Estimated by a model fitted to DFT

ML-predicted r2SCAN+rVV10 predicts that P-421c Pd4S(100) on Cmc21 Bi2SiO5(110) (remark: this method failed a lab check: work of separation) has a separation work of 1.31 J/m2.

ML-predicted r2SCAN+rVV10 gives Ta$_5$Si$_3$ (110) deposited on Fe (110) a separation work of 4.42 J/m2.

ML-predicted r2SCAN+rVV10 predicts that Au (110) deposited on HfSiS (001) has a separation work of 0.87 J/m2.

ML-predicted r2SCAN+rVV10 predicts that Ru (0001) bonded to Ta$_2$O$_5$ (111) (remark: this method failed a lab check: a work of adhesion's change between two substrates) has an ideal work of separation (W$_{sep}$) of 1.54 J/m2.